Crystal & Space group & Case & Method & E_vac − EF [eV] \\
\hline
Al₁₀Ru₂U(130) surface & Cmcm & - & ML-DFT (r2SCAN) & 4.1 \\
NbC & Fm-3m & (100) surface & ML-DFT (r2SCAN) & 3.6 \\
La4GeSbS2 & P2/m & (111) surface & ML-r2SCAN+rVV10 & 3.1 \\
CHfSbTi(10-10) surface & P-6m2 & - & ML-DFT (r2SCAN) & 4.0 \\